amorphous Te53Si40Ti7 oxide | ML-r2SCAN meta-GGA (remark: a learned potential made the glass) | ε(0): 12
amorphous Sb65Y35 oxynitride with 30% N | ML-r2SCAN meta-GGA (remark: a learned potential made the glass) | ε(0): 21
amorphous Ti79Cr12Sn9 oxide | ML-r2SCAN meta-GGA (remark: a learned potential made the glass) | ε(0): 27
amorphous Fe73Ga14Mg7W6 oxide | ML-r2SCAN meta-GGA (remark: a learned potential made the glass) | ε(0): 14
glassy (Ti₀.₈₆Ge₀.₀₉Si₀.₀₅)O₂ | ML-r2SCAN meta-GGA (remark: a learned potential made the glass) | ε(0): 25
glassy Ti-Te-Se (34 at.% Te and 15 at.% Se, balance Ti) | ML-r2SCAN meta-GGA (remark: a learned potential made the glass) | ε(0): 19
amorphous Ni63Zr37 oxide | ML-r2SCAN meta-GGA (remark: a learned potential made the glass) | ε(0): 18
amorphous Bi77Nb15La8 oxide | ML-r2SCAN meta-GGA (remark: a learned potential made the glass) | ε(0): 27
amorphous Nb49Ti27Ge24 oxide | ML-r2SCAN meta-GGA (remark: a learned potential made the glass) | ε(0): 18
amorphous Si51B32Al17 oxynitride with 14% N | ML-r2SCAN meta-GGA (remark: a learned potential made the glass) | ε(0): 4.6
amorphous Si79Pd21 oxide | ML-r2SCAN meta-GGA (remark: a learned potential made the glass) | ε(0): 4.9
amorphous Zn69In14Ga12Sb5 oxide | ML-r2SCAN meta-GGA (remark: a learned potential made the glass) | ε(0): 13